Estimates, from a fitted model

Room-temperature ML-estimated volume per atom of CaMg3F8: 11.5 Å^3
The ML-estimated atomic volume of TeH6Ga2SCl4 takes the value 20.8 Å^3.
At room temperature the ML-estimated average volume per atom of Tm3FeGaS7 is approximately 19.9 Å³.
The ML-estimated volume per atom of TiMn2C2 is on the order of 10.0 Å^3.
Take the ML-estimated volume per atom V₀ of SrCrSnV3O12 [R-3] to be 14.29 Å³.
Does anyone have the ML-estimated volume per atom of Pb5Cd2As5F handy?
It's 26 Å³.
Property summary for V2Te2O11: ML-estimated volume per atom, 12.79 Å³.
The room-temperature ML-estimated volume per atom of Sr4GeAs4 comes to 29.2 Å³ per atom.